Predictions of a model fitted to DFT (not simulated directly):

Formula, Symmetry, Functional, Bulk modulus (K) [GPa]
CrRhBiO6, P42nm, ML-r2SCAN+U, 196
Sc3Ga3Al, C2/m, ML-DFT (r2SCAN), 86
ScHfV4, F-43m, ML-DFT (r2SCAN), 105
CaNiTi(PO4)3, R3c, ML-r2SCAN+U, 120
In3TeAu6Se2, P2, ML-DFT (r2SCAN), 58
C10H12Te3, C2/m, ML-r2SCAN+rVV10, 12
Li2CrO4, Cmcm, ML-DFT (r2SCAN), 60
BiAu2O2(PO4), Pnma, ML-DFT (r2SCAN), 58
BaSrPd2Zn2, P-3m1, ML-DFT (r2SCAN), 46
CdGa2GeN4, I-42m, ML-DFT (r2SCAN), 178
NbNi2Pd, Pmmn, ML-DFT (r2SCAN), 221
Ti6CoIr, I4/mmm, ML-DFT (r2SCAN), 143